# Estimates from a network trained on simulations

With ML-r²SCAN, we obtain for ZrGa3N3 (space group #217) a permittivity at 633 nm (ε2) of 6.3.
With ML-r²SCAN, we obtain for Sc4ZnGaSb2 (space group R-3m) a permittivity at 633 nm (ε2) of 15.9.